Machine-learning estimates, not calculations

{"formula": "wurtzite AlN", "case": "Nb_Al substitution beside a Ge_Al substitution", "xc": "ML-HSE06", "remark": "shallow levels aren't counted", "position of the 0/-1 level above the VBM [eV]": 4.33}
{"formula": "α-Al2O3", "case": "single P atom replacing O and the In-on-Al substitution side by side", "xc": "ML-HSE06", "remark": "shallow levels aren't counted", "transition level for 0/-1 relative to the VBM [eV]": 3.6}
{"formula": "HfZrO4", "sg": "Pc", "case": "substitutional iron on the hafnium sublattice next to an extra, interstitial manganese atom, an ordered alloy", "xc": "ML-predicted HSE06", "remark": "shallow levels aren't counted", "position of the -3/-4 level above the VBM [eV]": 5.42}
{"formula": "baddeleyite-type HfO2", "case": "Cu on Hf's site next to Zr on Hf's site", "xc": "estimated HSE06", "remark": "shallow levels aren't counted", "position of the 0/-1 level above the VBM [eV]": 0.94}